# Approximate values from a learned model for real and hypothetical materials (not calculations)

When an Au3Cu/3C-SiC (110) stack is calculated with ML-r2SCAN with HSE06 band edges (remark: this method failed a lab check), the n-type Schottky barrier is 0.5 eV. We ran ML-r2SCAN with HSE06 band edges on a Ca2N/InAlAs2 (001) stack (remark: this method failed a lab check) and found that its n-type Schottky barrier is 0.3 eV. When a ScZn12/CdTe (110) stack is calculated with ML-r2SCAN with HSE06 band edges (remark: this method failed a lab check), the n-type Schottky barrier is 0.1 eV. When a VH2/Ge (111) stack is calculated with ML-r2SCAN with HSE06 band edges (remark: this method failed a lab check), the n-type Schottky barrier is 0.6 eV. When an YGe/H-terminated diamond (111) stack is calculated with ML-r2SCAN with HSE06 band edges (remark: this method failed a lab check), the n-type Schottky barrier is 3.7 eV. We ran ML-r2SCAN with HSE06 band edges on Ta3Sn on AlN(0001) (remark: this method failed a lab check) and found that its n-type Schottky barrier is 2.4 eV. When PtBi2 on GaN(10-10) is calculated with ML-r2SCAN with HSE06 band edges (remark: this method failed a lab check), the n-type Schottky barrier is 1.3 eV. We ran ML-r2SCAN with HSE06 band edges on an YRh5/CdTe (001) stack (remark: this method failed a lab check) and found that its n-type Schottky barrier is 0.3 eV. When Nb3Te on ZnO(000-1) is calculated with ML-r2SCAN with HSE06 band edges (remark: this method failed a lab check), the n-type Schottky barrier is 0.2 eV. We ran ML-r2SCAN with HSE06 band edges on a CaAg/c-BN (001) stack (remark: this method failed a lab check) and found that its n-type Schottky barrier is 3.1 eV. We ran ML-r2SCAN with HSE06 band edges on a LaPd5/H-terminated diamond (100) stack (remark: this method failed a lab check) and found that its n-type Schottky barrier is 3.9 eV. We ran ML-r2SCAN with HSE06 band edges on a Ti2N/InP (100) stack (remark: this method failed a lab check) and found that its n-type Schottky barrier is 0.4 eV. When TaC on H-terminated diamond(110) is calculated with ML-r2SCAN with HSE06 band edges (remark: this method failed a lab check), the n-type Schottky barrier is 4.9 eV. We ran ML-r2SCAN with HSE06 band edges on ZrAs on ZnO(0001) (remark: this method failed a lab check) and found that its n-type Schottky barrier is -0.7 eV. We ran ML-r2SCAN with HSE06 band edges on a ZrAg/AlGaN2 (000-1) stack (remark: this method failed a lab check) and found that its n-type Schottky barrier is 1.7 eV. We ran ML-r2SCAN with HSE06 band edges on a ZrAg/AlAs (110) stack (remark: this method failed a lab check) and found that its n-type Schottky barrier is 0.7 eV.